Predictions of a model fitted to DFT for real and hypothetical materials

Within ML-r2SCAN+rVV10, a-Si₃₃.₉La₄.₂O₃₇.₈N₂₄.₂ (remark: a learned potential made the glass) is found to have a density of 3.17 g cm⁻³.

a-Si₂₆.₂Al₁₁.₂O₄₉.₅N₁₃.₁ was studied in ML-r2SCAN+rVV10 (remark: a learned potential made the glass), where its density equals 2.64 g cm⁻³.

a-Zr₃₂.₆Si₃.₆O₄₆.₆N₁₇.₂ was studied in ML-r2SCAN+rVV10 (remark: a learned potential made the glass), where its density equals 5.33 g cm⁻³.

a-In₂₇.₇Si₅.₃Hf₄.₉O₆₂ was studied in ML-r2SCAN+rVV10 (remark: a learned potential made the glass), where its density equals 6.65 g cm⁻³.

Within ML-r2SCAN+rVV10, amorphous Ti56Ba44 oxide (remark: a learned potential made the glass) is found to have a density of 4.59 g cm⁻³.

amorphous Ti69Ta31 oxynitride with 35% N was studied in ML-r2SCAN+rVV10 (remark: a learned potential made the glass), where its density equals 5.83 g cm⁻³.

amorphous Co55B32Ni13 was studied in ML-DFT-r2SCAN (remark: a learned potential made the glass), where its density equals 8.02 g cm⁻³.

Within ML-r2SCAN+rVV10, a-Zn₃₄.₉Si₅Zr₃.₂Al₂.₃O₅₄.₆ (remark: a learned potential made the glass) is found to have a density of 4.99 g cm⁻³.

Within ML-r2SCAN+rVV10, amorphous Sr43C40Zn17 oxide (remark: a learned potential made the glass) is found to have a density of 4.28 g cm⁻³.

a-GeSbTe (atomic ratio Ge:Sb:Te = 34:33:33) was studied in ML-r2SCAN+rVV10 (remark: a learned potential made the glass), where its density equals 5.72 g cm⁻³.

Within ML-r2SCAN+rVV10, a-B₃₈.₄Sr₂O₅₉.₆ (remark: a learned potential made the glass) is found to have a density of 2.14 g cm⁻³.

Within ML-r2SCAN+rVV10, a-Si₃₀.₃Pb₄.₅O₆₅.₂ (remark: a learned potential made the glass) is found to have a density of 3.01 g cm⁻³.

Within ML-r2SCAN+rVV10, amorphous Y24Sb25Te51 (remark: a learned potential made the glass) is found to have a density of 5.63 g cm⁻³.

amorphous CoPC alloy (atomic ratio Co:P:C = 80:15:5) was studied in ML-DFT-r2SCAN (remark: a learned potential made the glass), where its density equals 8.18 g cm⁻³.

Within ML-r2SCAN+rVV10, a-Si₃₂.₁Ge₃.₂O₅₃.₁N₁₁.₇ (remark: a learned potential made the glass) is found to have a density of 2.55 g cm⁻³.

a-GeSiTe (atomic ratio Ge:Si:Te = 14:40:46) was studied in ML-r2SCAN+rVV10 (remark: a learned potential made the glass), where its density equals 4.36 g cm⁻³.

amorphous CoTiLiSi alloy (atomic ratio Co:Ti:Li:Si = 39:22:19:20) was studied in ML-DFT-r2SCAN (remark: a learned potential made the glass), where its density equals 5.36 g cm⁻³.

Within ML-r2SCAN+rVV10, a-Ge₂₃.₇Mg₁₄.₅O₆₁.₈ (remark: a learned potential made the glass) is found to have a density of 4.06 g cm⁻³.

amorphous Ta44Zr28Y28 oxide was studied in ML-r2SCAN+rVV10 (remark: a learned potential made the glass), where its density equals 6.74 g cm⁻³.

Within ML-DFT-r2SCAN, amorphous FeNbB alloy (atomic ratio Fe:Nb:B = 51:21:28) (remark: a learned potential made the glass) is found to have a density of 7.49 g cm⁻³.

Within ML-r2SCAN+rVV10, a-Ti₂₁.₉Pb₁₇.₂O₆₀.₉ (remark: a learned potential made the glass) is found to have a density of 6.26 g cm⁻³.

a-Al₂₁.₄Hf₁₃.₃Zr₂.₂O₆₃.₁ was studied in ML-r2SCAN+rVV10 (remark: a learned potential made the glass), where its density equals 6.06 g cm⁻³.

amorphous Nb48Ti31La21 oxide was studied in ML-r2SCAN+rVV10 (remark: a learned potential made the glass), where its density equals 4.83 g cm⁻³.

Within ML-r2SCAN+rVV10, a-SnInSe (atomic ratio Sn:In:Se = 41:25:34) (remark: a learned potential made the glass) is found to have a density of 5.85 g cm⁻³.

amorphous Ga65Ta35 oxide was studied in ML-r2SCAN+rVV10 (remark: a learned potential made the glass), where its density equals 6.21 g cm⁻³.

Within ML-r2SCAN+rVV10, a-Mg₂₆.₁Ti₁₆O₅₈ (remark: a learned potential made the glass) is found to have a density of 3.46 g cm⁻³.

a-SrTeSe (atomic ratio Sr:Te:Se = 36:20:44) was studied in ML-r2SCAN+rVV10 (remark: a learned potential made the glass), where its density equals 4.88 g cm⁻³.

Within ML-DFT-r2SCAN, amorphous ZrTiB alloy (atomic ratio Zr:Ti:B = 80:8:12) (remark: a learned potential made the glass) is found to have a density of 6.25 g cm⁻³.

a-Al₂₅.₂Si₁₆.₈O₃₁.₃N₂₆.₇ was studied in ML-r2SCAN+rVV10 (remark: a learned potential made the glass), where its density equals 3.00 g cm⁻³.

a-In₂₉.₈Ti₅.₆Zn₄.₄O₆₀.₂ was studied in ML-r2SCAN+rVV10 (remark: a learned potential made the glass), where its density equals 6.42 g cm⁻³.

Within ML-r2SCAN+rVV10, amorphous Hf83Si9Sr8 oxide (remark: a learned potential made the glass) is found to have a density of 8.42 g cm⁻³.

Within ML-r2SCAN+rVV10, amorphous Si93B7 oxide (remark: a learned potential made the glass) is found to have a density of 2.17 g cm⁻³.